# Learned estimates of DFT results for materials that may not exist (not first-principles results)

Hg(NAg2)F (space group No. 51) was studied in ML-r²SCAN+rVV10, where its stiffness coefficient c33 equals 92 GPa.

Within ML-r2SCAN, Y7Ga8SiNiAu7 (space group No. 174) is found to have a R at λ = 633 nm of 56 %.

Cu3Rh4Ir (space group No. 12) was studied in ML-r2SCAN, where its density of states at the Fermi energy equals 1.0 per eV per atom.

Within ML-r2SCAN, InGa2P3 (space group No. 36) is found to have a phonon band center of 234 cm⁻¹.